Properties predicted by machine learning for known or invented materials (not first-principles results).

ML-r2SCAN run on omega-Hf, single tungsten impurity atom finished: enthalpy of dissolution of the solute from its elemental form = 1.28 eV
ML-r2SCAN run on C5H5N5 (P21/c) finished: ion-clamped dielectric constant = 2.83
an ML model of a dielectric-dependent hybrid + SOC run on Ba0.5Sr0.5TiO3/LaAl0.5In0.5O3 on Ba0.5Sr0.5TiO3(001) (remark: this method failed a lab check) finished: Ec(LaAl0.5In0.5O3) - Ec(Ba0.5Sr0.5TiO3) = 2.64 eV
ML-r2SCAN with HSE06 band edges run on Ag2Al2SeS3 (C2), interstitial H, in the growth that favours it most (remark: further charges may be stable) finished: formation energy ΔEf with the Fermi level at the center of the bandgap = 1.67 eV
ML-r2SCAN+rVV10 run on two-layer PbO (remark: this method failed a lab check) finished: work of separation = 0.352 J/m2
ML-r2SCAN run on ordered In6Te1.5Se4.5As (R3m, rhombohedral) finished: incompressibility = 21.9 GPa
ML-r2SCAN+rVV10 run on germanium-antimony-tellurium-selenium glass (16 at.% Ge, 8 at.% Sb, 54 at.% Te and 22 at.% Se) (remark: a learned potential made the glass) finished: formation energy E_f = -0.01 eV per atom
ML-r2SCAN run on Co2TeO5 (C2/c, monoclinic) finished: clamped-ion permittivity ε∞ computed with the r2SCAN functional = 5.64
ML-r2SCAN run on BeFeTeP2Se (P-1) finished: me* = 1.35 m0
ML-HSE06 + SOC run on InxGa1−xAs (x = 0.5625)/InxAl1−xAs (x = 0.0625) heterostructure, strained to In0.375Al0.625As (001) (remark: this method failed a lab check) finished: Ec(In0.0625Al0.9375As) - Ec(In0.5625Ga0.4375As) = 0.66 eV
ML-HSE06 + SOC run on AlxGa1−xN (x = 0.8125)/InxAl1−xN (x = 0.1875) heterostructure, strained to AlN (0001) (remark: this method failed a lab check) finished: Ec(In0.1875Al0.8125N) - Ec(Al0.8125Ga0.1875N) = -0.89 eV
ML-r2SCAN run on a-SiO2/a-HfO2 (oxide layer: 75% Yb + 25% Ac) (remark: a learned potential made the glass; this method failed a lab check; the HfO2 is largely crystalline) finished: threshold voltage shift = -0.378 V
ML-r2SCAN+U on a learned potential's paths run on Rb9Li6B3Pt2O13 (C2/c, monoclinic), B_i migration, ion charge: 2, path: the easiest finished: activation energy for migration = 1.23 eV
ML-r2SCAN run on BaCa2AlO4F (I4/mcm), at 300 K finished: monoisotopic lattice thermal conductivity = 4.1 W m⁻¹ K⁻¹
ML-HSE06 run on ScSbO4 (110) (I4_1md, tetragonal), from the bulk band edges finished: IP = 8.92 eV
ML-r2SCAN with HSE06's shift run on gallium-germanium-tellurium-selenium glass (24 at.% Ga, 11 at.% Ge, 35 at.% Te and 30 at.% Se) (remark: a learned potential made the glass; this method failed a lab check) finished: estimated E_Tauc = 0.94 eV
an ML model of a dielectric-dependent hybrid + SOC run on KNbxSb1−xO3 (x = 0.5)/SrxPb1−xTiO3 (x = 0.5) heterostructure, strained to KNbO3 (001) (remark: this method failed a lab check) finished: Ec(Sr0.5Pb0.5TiO3) - Ec(KNb0.5Sb0.5O3) = -0.57 eV
ML-HSEsol run on SrBr2 (Fm-3m, cubic) finished: estimated electronic band gap = 5.40 eV
ML-r2SCAN run on Tb2MgS4 (100) (I-42d, tetragonal) (remark: 4f levels left out) finished: IP = 5.62 eV
ML-r2SCAN+rVV10 with HSE06 band edges run on interface between lead(111) and tin dioxide (100) (rutile structure) finished: Ec − EF at the interface = -0.70 eV
ML-r2SCAN+rVV10 run on hexagonal BaAgSb(10-12) on top of monoclinic boron carbide (010) (remark: this method failed a lab check) finished: work of separation = 2.11 J/m2
ML-r2SCAN with HSE06 band edges run on ScTaO3S (P2/c), Nb on O's site (remark: further charges may be stable) finished: transition level ε(−/0) measured from the VBM = 2.28 eV
ML-r2SCAN run on Ga3Ag on an amorphous alumina substrate (remark: a learned potential made the glass) finished: work of adhesion Wad for rigid separation = 0.62 J/m2
ML-BEEF-vdW, on RPBE's structures run on Ni2GaGe2 (P-3m1), (01-11) surface finished: O adsorption energy (BEEF-vdW) = 0.46 eV